Approximate values: calculated results with some random noise added.

The approximate r2SCAN result for the E(Si site, 1st atomic layer of Si) − E(main interface site) of Sb in place of Ge or Si at the interface of Si0.75Ge0.25 on Si(110) (1.19×10¹⁴ per cm²) (remark: the alloy is an ordered stand-in) is 0.0 eV.
For the lowest total energy found for defects 4.31 Å apart minus that of the nearest pair in the +3 charge state for the Si–vacancy complex (Si_In–Vac_O) in bixbyite In₂O₃, the approximate r2SCAN value is about 1.63 eV.
The approximate HSE06+SOC functional places the segregation energy relative to the bulk for In substituting for Ge in plane 3 (site 4, 2 Ge and 2 Si neighbors) at the a-Ti₀.₅₀(Si,Ge)0.50/Si₀.₅Ge₀.₅ interface, sample 9 at -0.55 eV.
Entry for Cd in place of Al, Ga or In at the interface of In0.5Al0.5P on In0.5Ga0.5P(001) (1.55×10¹⁴ per cm²): approximate HSE06 segregation energy from bulk In₀.₅Al₀.₅P = about -0.04 eV.
We report the approximate HSE06 ΔE (interstitial in In₀.₂₅Ga₀.₇₅N interior minus main interface site) for the In₀.₂₅Ga₀.₇₅N/GaN(0001) heterojunction with an interfacial H interstitial (impurity sheet density 2.85×10¹⁴ cm⁻²) as 0.1 eV.
Approximate r2SCAN+rVV10 with HSE06 band edges | a WSi₂N₄/SnS₂ heterobilayer | CBO (top layer relative to the bottom layer) | about 1.8 eV
In approximate HSE06, the metastable (0/+) level's depth below the conduction band minimum associated with the Si–Te complex (Si_Al–Te_As) in AlAs is about 1.3 eV.
The VBO (first layer relative to the second layer) obtained with approximate HSE06+SOC for the GaN/In₀.₃₁₂₅Al₀.₆₈₇₅N heterojunction on GaN(101̄0) (remark: this method failed a lab check: barrier for holes) is -0.13 eV.
If approximate HSE06 is used for a substitutional S atom (S_C) in diamond (C), the resulting (+/2+) level relative to the valence band maximum is about 2.46 eV.
The table lists the approximate r2SCAN+rVV10 with HSE06 band edges VBO (film relative to the substrate) for CaSnF₆(011̄2)/InGa₃N₄(010) [wurtzite (11-20)] as -4.6 eV.
Q: What is the approximate r2SCAN Qd for Co migration by the vacancy mechanism in Au (Fm-3m, fcc, on Au's site, paired with a vacancy of Au)? A: about 1.16 eV.
System: the Al-for-Si substitution in layer 4 of a-Ti₀.₅₀(Si,Ge)0.50/Si₀.₅Ge₀.₅ interface sample 14 (site 1, NN: 2 Ge + 2 Si); functional: approximate HSE06+SOC; change in electron barrier height (ΔΦB,n): about 0.7 eV.
